Machine-learning estimates, not calculations

1. monoclinic HfO2 in P21/c, vacancy of O next to interstitial Co: ML-estimated DFT-HSE06 binding energy of the complex (Va_O^{0} + Co_i^{+} → (Va_O–Co_i)^{+}, energy released on pairing) 1.16 eV
2. ordered Hf0.5Zr0.5O2 in Pc, Zn_Zr-Mg_Hf complex, an ordered alloy: ML-DFT-HSE06 (remark: shallow levels aren't counted) E(−/2−) - E_VBM 1.38 eV
3. HfSiO4 in I41/amd, migration of the Pt interstitial, zircon-type, singly positive: ML-estimated DFT-HSE06 migration barrier 0.87 eV
4. ZnO in P63mc, migration of the As interstitial, wurtzite, singly negative: estimated DFT-r2SCAN migration barrier 1.07 eV
5. zinc-blende ZnS in F4̄3m, complex formed by a substitutional C impurity at the Zn site and a substitutional B impurity at the Zn site: estimated DFT-HSE06 (remark: shallow levels aren't counted) E(3+/+) - E_VBM 1.2 eV
6. Si3N4 in P63/m, migration of the Ag interstitial, β-phase, doubly positive: surrogate DFT-r2SCAN migration barrier 0.16 eV
7. c-BN, Hf_B-As_N complex: ML-predicted DFT-HSE06 binding energy of the complex (Fermi energy at mid-gap, energy released on pairing) -0.31 eV
8. 4H-SiC in P63mc, P_Si-Mo_Si complex: surrogate DFT-HSE06 binding energy of the complex (Mo_Si^{-} + P_Si^{+} → (Mo_Si–P_Si)^{0}, energy released on pairing) 0.61 eV
9. wurtzite GaN in P63mc, F_N-C_N complex: ML-DFT-HSE06 binding energy of the complex (Fermi energy at the valence band edge, energy released on pairing) 0.01 eV
10. diamond-cubic Ge in Fd-3m, Sn on Ge's site next to interstitial Ge: surrogate DFT-HSE06 (remark: shallow levels aren't counted) E_CBM - E(2+/0) 0.29 eV
11. LaAlO3 in R-3c, Ge migration by the interstitial mechanism, rhombohedral, charge 0: ML-predicted DFT-r2SCAN migration barrier 1.06 eV
12. zincblende Si0.5Ge0.5, Cu_i-Be_Si complex, an ordered alloy: ML-DFT-HSE06 binding energy of the complex (neutral pair from neutral constituents, energy released on pairing) 2.06 eV